A fitted model's guesses for possibly hypothetical materials (not simulated directly)

ML-r2SCAN+U predicts that a (013)-oriented MnScMoO4 surface (space group Imma) has an estimated band gap at the surface of 1.5 eV.
ML-DFT (r2SCAN) predicts that GaCuWSO8 (space group C2/c) has a theoretical density of 5.5 g cm⁻³.